Estimates for ideal, clean interfaces

- Fm-3m Rh2P(100) on Pm-3m BaMoO3(100): ML-r²SCAN+rVV10 interfacial work of separation 3.7 J/m²
- Si2CN4(100) grown on magnesium stannide (110): ML-r²SCAN+rVV10 interfacial work of separation 1.26 J/m²
- divanadium carbide (110) grown on lithium triborate (100): ML-r²SCAN+rVV10 (remark: this method failed a lab check: work of separation) interfacial work of separation 1.71 J/m²
- HoTl(111) grown on NdHg(111): ML-r²SCAN+rVV10 interfacial work of separation 2.33 J/m²